Machine-learning estimates, not calculations

{"formula": "hexagonal Ru₇B₃ (0001) grown on trigonal MgBr₂ (0001)", "xc": "estimated r²SCAN+rVV10", "remark": "this method failed a lab check: work of separation", "work of separation [J/m²]": 0.66}
{"formula": "hexagonal AlB₂ (0001) grown on cubic CuI (110)", "xc": "estimated r²SCAN+rVV10", "remark": "this method failed a lab check: work of separation", "work of separation [J/m²]": 0.74}
{"formula": "rhombohedral NiTiO₃ (0001) grown on trigonal CaMg₂As₂ (0001)", "xc": "estimated r²SCAN+rVV10", "work of separation [J/m²]": 1.61}
{"formula": "Ti(0001) on BeAl2O4(100) (olivine structure)", "xc": "estimated r²SCAN+rVV10", "remark": "this method failed a lab check: a work of adhesion's change between two substrates", "work of separation [J/m²]": 2.39}